compound; symmetry; method; stiffness matrix element C12 [GPa]
La5Co2As6; R-3m; ML-r²SCAN; 47
Bi₃Ca₁₀Sb₃; P6̄2m; ML-r2SCAN+rVV10; 26
Cs6K3Mn2As3F24; R-3m; ML-r2SCAN+U; 21
Ga₂Al₂ScBa; P3̄m1; ML-r²SCAN; 36
CsKAl2W4O16; C2/c; ML-r²SCAN; 24
Ag₆WTa; P4/mmm; ML-r²SCAN; 88
Ba₄Y₃Zn₄Te₁₂Pt; R3m; ML-r²SCAN; 28
Cu₉In₂Mn₉Mg₄; P4/nmm; ML-r²SCAN; 44
In₂Zn₃CdAg₂S₈; P1; ML-r²SCAN; 53
Rh₃Ga₂₂V₂Al₆; I4/mmm; ML-r²SCAN; 64
Al₅ZnY; P4/mmm; ML-r²SCAN; 39
Hg₂Sc₆N; Fm3̄m; ML-r²SCAN; 60
Zn₆Y; Amm2; ML-r²SCAN; 58
Hf₁₆H₂₀MnIr₆O₈; P1̄; ML-r2SCAN+rVV10; 108
Au₉LaCa₂; P4/mmm; ML-r²SCAN; 81
Ga₂Sm₃La₃C₆; Immm; ML-r²SCAN; 46
RhFe₂Tc₃Sb₃; Amm2; ML-r²SCAN; 124
IrY₂Ge; R3̄m; ML-r2SCAN+rVV10; 82
Y₃Hf; Cmmm; ML-r²SCAN; 29
AlIr8; I4/mmm; ML-r²SCAN; 155
SnAu₂Ru₂; P4₂/mnm; ML-r²SCAN; 148
Sn₂Zn₂ScCa; P6₃/mmc; ML-r²SCAN; 49
Au₃Fe₂₅Zr; P4/mmm; ML-r²SCAN; 128
CrIn2Np2Se6; C2/m; ML-r2SCAN+rVV10; 25